Cu2ZrO3 (P1)
functional: ML-r2SCAN
hole mass: 4.6 m_e

PbGa2TeO6 (C2/c)
functional: ML-r2SCAN
hole mass: 3.8 m_e

NaTl2TaSe4 (P212121)
functional: ML-r2SCAN+rVV10
hole mass: 1.16 m_e

K2TiUO6 (Fm-3m)
functional: ML-r2SCAN
hole mass: 1.85 m_e

C4H8N3O3As (P21)
functional: ML-r2SCAN+rVV10
hole mass: 5.5 m_e

antifluorite dicalcium germanide
functional: ML-r2SCAN
hole mass: 2.23 m_e

CsSnTeSe2 (P-1)
functional: ML-r2SCAN+rVV10
hole mass: 1.31 m_e

K2Na2Co7P6O24 (Cm)
functional: ML-r2SCAN+U
hole mass: 13.2 m_e

NaHg2InS4 (I-42m)
functional: ML-r2SCAN+rVV10
hole mass: 0.91 m_e

Ca2MgBiSb (Cmc21)
functional: ML-r2SCAN+rVV10
hole mass: 0.33 m_e

Fe4As2O9 (P321)
functional: ML-r2SCAN+U
hole mass: 4.3 m_e

magnesium selenide (P63mc)
functional: an ML model of a calculation of effective masses (r2SCAN on HSE06's structure, without spin-orbit coupling)
mean hole mass: 1.54 mₑ

AcLa3BiRh3F24 (P1)
functional: ML-r2SCAN
hole mass: 34 m_e

Ca3Ac2UN6 (C2/m)
functional: ML-r2SCAN
hole mass: 1.55 m_e

Y6OsO12 (R-3)
functional: ML-r2SCAN
hole mass: 7.4 m_e

Cs6PuTlHg3Br18 (P21)
functional: ML-r2SCAN+rVV10
hole mass: 5.4 m_e